crystal	symmetry	functional	log moment slope with log volume
Fe₅As₂N₄O₁₆	Cm	ML-r2SCAN+U	0.03
ScAl₂Fe₃Ru₂	I4/mmm	ML-DFT-r2SCAN	0.93
HfZnIrAs₂	I4̄m2	ML-DFT-r2SCAN	2.36
S₄IrPd₃	Cccm	ML-DFT-r2SCAN	2.50
BeVO₂	P3m1	ML-r2SCAN+U	0.42
PdRu₄Al₃	P4/mmm	ML-DFT-r2SCAN	6.55
Mn₃Ti₄Si₂	C2	ML-DFT-r2SCAN	3.21
CuAuCrO5	Cmc21	ML-r2SCAN+U	0.01
CuBaP₂O₇	P1̄	ML-DFT-r2SCAN	0.01
Ti4RhCu	P4/mmm	ML-DFT-r2SCAN	4.15
ordered LaY₂Si₆.₅Ge₀.₅Ni₃	Pm	ML-DFT-r2SCAN	2.35
V₂CrPd₂RuPt₃	Pm	ML-DFT-r2SCAN	1.79
Mn₇VO₁₆	P2/m	ML-r2SCAN+U	0.38
CrRh₃Zn₂	P4/mmm	ML-DFT-r2SCAN	1.07
MgFeIn₅	P4/mmm	ML-DFT-r2SCAN	0.84
MnNi₆Cu	P4/mmm	ML-DFT-r2SCAN	0.68